Learned estimates of DFT results for materials that may not exist (not simulated directly):

CuCoLa (P4/nmm); ML-r2SCAN; phonon-limited resistivity at 300 K: 46.4 μΩ cm
Fe5MnB3 (Fmmm); ML-PBEsol with spin–orbit coupling; phonon-limited resistivity at 300 K: 46.4 μΩ cm